Predictions of a model fitted to DFT for real and hypothetical materials.

Mg2AgGaSe4 [I-42m], (001) surface, from the bulk band edges / ML-HSE06 / ionization energy: 7.5 eV
orthorhombic CsHgInSe3 (131) surface [#36], from the bulk band edges / ML-HSE06 / ionization energy: 5.6 eV
monoclinic Y3BiO3 (010) surface [#12], from the bulk band edges / ML-HSE06 / ionization energy: 2.7 eV
tetragonal Hf2Ni2AlAs (110) surface [#122], from the bulk band edges / ML-r2SCAN / ionization energy: 4.4 eV
tetragonal Li2BiAlS4 (100) surface [#121], from the bulk band edges / ML-HSE06 / ionization energy: 6.8 eV
K2LiGaO3 [P21/c], (001) surface, from the bulk band edges / ML-r2SCAN / ionization energy: 4.2 eV
monoclinic C14H16HgSb2O6Pt (11-1) surface [#15], from the bulk band edges / ML-HSE06 / ionization energy: 6.3 eV
rhombohedral LiBiS2 (10-11) surface [#166], from the bulk band edges / ML-r2SCAN / ionization energy: 4.9 eV
triclinic FeVO4·H2O (01-1) surface [#2], from the bulk band edges / ML-HSE06 / ionization energy: 8.4 eV
monoclinic CaFe2(SeO3)4 (10-2) surface [#13], from the bulk band edges / ML-HSE06 / ionization energy: 7.4 eV
rhombohedral K3Y2(NH2)9 (0001) surface [#167], from the bulk band edges / ML-HSE06 / ionization energy: 4.6 eV
cubic Ca3Pd3(BO3)4 (310) surface [#220], from the bulk band edges / ML-r2SCAN / ionization energy: 5.5 eV
orthorhombic Sm(SO3)Cl (101) surface [#62], from the bulk band edges / ML-HSE06 (remark: 4f levels left out) / ionization energy: 8.8 eV
DyB3O6 [C2/c], (010) surface, from the bulk band edges / ML-HSE06 (remark: 4f levels left out) / ionization energy: 8.5 eV
tetragonal CaSO4 (001) surface [#88], from the bulk band edges / ML-HSE06 / ionization energy: 8.9 eV
monoclinic AcIn2SnTeIO8 (101) surface [#14], from the bulk band edges / ML-HSE06 / ionization energy: 6.2 eV
monoclinic ZnHPTeO6 (10-1) surface [#4], from the bulk band edges / ML-HSE06 / ionization energy: 7.8 eV
triclinic Sr2AlS4 (010) surface [#2], from the bulk band edges / ML-HSE06 / ionization energy: 4.9 eV
orthorhombic Mg2Ni7HgS18 (110) surface [#33], from the bulk band edges / ML-r2SCAN+rVV10 / ionization energy: 5.5 eV
monoclinic AgCrBr4 (10-1) surface [#14], from the bulk band edges / ML-r2SCAN+U / ionization energy: 6.4 eV
tetragonal Ba2K2NiO2Se2 (105) surface [#139], from the bulk band edges / ML-r2SCAN / ionization energy: 3.2 eV
orthorhombic Mn2SnS4 (001) surface [#65], from the bulk band edges / ML-HSE06 / ionization energy: 5.9 eV
cubic Zn4TeO7 (110) surface [#216], from the bulk band edges / ML-HSE06 / ionization energy: 8.0 eV
monoclinic Sr2CaMgTe4 (001) surface [#10], from the bulk band edges / ML-HSE06 / ionization energy: 4.3 eV
monoclinic ordered Ta0.75Nb0.25AgF6 (111) surface [#6], from the bulk band edges / ML-r2SCAN / ionization energy: 7.5 eV
orthorhombic GaNb3O9 (151) surface [#65], from the bulk band edges / ML-r2SCAN / ionization energy: 7.4 eV
orthorhombic ordered Ga0.25Al0.75P (010) surface [#31], from the bulk band edges / ML-r2SCAN / ionization energy: 5.8 eV
K2NiP2 [Cmcm], (110) surface, from the bulk band edges / ML-r2SCAN+rVV10 / ionization energy: 1.7 eV
orthorhombic GaMoO4 (010) surface [#65], from the bulk band edges / ML-r2SCAN+U / ionization energy: 6.7 eV
rhombohedral SrCa2As2O8 (01-12) surface [#148], from the bulk band edges / ML-r2SCAN / ionization energy: 6.9 eV
β-BaCu4S3 (100) surface, from the bulk band edges / ML-r2SCAN / ionization energy: 3.8 eV
orthorhombic CuBr2 (100) surface [#58], from the bulk band edges / ML-HSE06 / ionization energy: 7.3 eV